Crystal	Space group	Functional	Result
As(OH)3	P63/m	ML-r2SCAN and HSE06	high-frequency dielectric constant 2.52
orthorhombic LaRhGeO5	Pbam	ML-DFT-r2SCAN	high-frequency dielectric constant 5.63
monoclinic YWN3	P21/c	ML-DFT-r2SCAN	high-frequency dielectric constant 7.65
monoclinic Ba3CaLa4Hf4Al4O24	P21	ML-DFT-r2SCAN	high-frequency dielectric constant 4.22
Ca2Si2C3	P42/nmc	ML-DFT-r2SCAN	r2SCAN electronic dielectric constant 8.0
tetragonal Ba2Ag2MnO2Se2	I4/mmm	ML-r2SCAN and PBEsol+U	high-frequency dielectric constant 7.58
Cu4Sn7S16	R-3m	ML-DFT-r2SCAN	r2SCAN electronic dielectric constant 9.1
monoclinic Be14CdSi15Sb7As23	P21	ML-DFT-r2SCAN	r2SCAN electronic dielectric constant 10.8
Fr3RuH7	Fmm2	ML-DFT-r2SCAN	r2SCAN electronic dielectric constant 3.51
hexagonal Mg6Cd4N5Cl5	P63/mmc	ML-DFT-HSE06	high-frequency dielectric constant 4.15
hexagonal dipotassium disulfide	P-62m	ML-DFT-HSE06	high-frequency dielectric constant 2.92
KTlTiO3	Pmn21	ML-DFT-r2SCAN	r2SCAN electronic dielectric constant 3.99
rhombohedral NaBi2SbO6	R3	ML-DFT-HSE06	high-frequency dielectric constant 4.67
orthorhombic thallium(I) uranate	Cmce	ML-DFT-HSE06	high-frequency dielectric constant 4.87
monoclinic HfNF	P21/c	ML-DFT-r2SCAN	high-frequency dielectric constant 5.08
CaMg2Sb2	P-3m1	ML-r2SCAN and r2SCAN+rVV10	high-frequency dielectric constant 9.0
KNaO	I4/mmm	ML-DFT-r2SCAN	high-frequency dielectric constant 2.81
AgTaF5	C2/c	ML-r2SCAN+U and HSE06	high-frequency dielectric constant 2.36
orthorhombic BiAs3S6	Pmn21	ML-DFT-r2SCAN	r2SCAN electronic dielectric constant 11.4
orthorhombic Sr2MnF6	Cmce	ML-DFT-r2SCAN	high-frequency dielectric constant 2.26
rhombohedral Sr3Bi2Te2S4	R-3m	ML-r2SCAN and r2SCAN+rVV10	high-frequency dielectric constant 8.4
hexagonal La3CdAlS7	P63	ML-DFT-r2SCAN	r2SCAN electronic dielectric constant 6.25
Ni4RhNbO8	Cmmm	ML-DFT-HSE06	high-frequency dielectric constant 5.26
monoclinic BaSr3Cu8Ge4Se12S4	Cm	ML-r2SCAN and r2SCAN+rVV10	high-frequency dielectric constant 7.99
orthorhombic Y4O5	Pbca	ML-DFT-r2SCAN	r2SCAN electronic dielectric constant 6.83
monoclinic Zn3GaSbSeS5	P21	ML-r2SCANh	high-frequency dielectric constant 6.07
orthorhombic vanadia	Pmmn	ML-DFT-r2SCAN	high-frequency dielectric constant 5.08
monoclinic Ba2Na2Sc3CuS8	Cc	ML-DFT-r2SCAN	r2SCAN electronic dielectric constant 6.06
SrCdTi2O6	C2/c	ML-DFT-HSE06	high-frequency dielectric constant 3.55
monoclinic La2Ca2O5	C2/c	ML-DFT-HSE06	high-frequency dielectric constant 3.80
triclinic W4Te11SeO48	P-1	ML-DFT-r2SCAN	high-frequency dielectric constant 4.82
monoclinic praseodymium oxysulphide	C2	ML-DFT-r2SCAN	r2SCAN electronic dielectric constant 4.90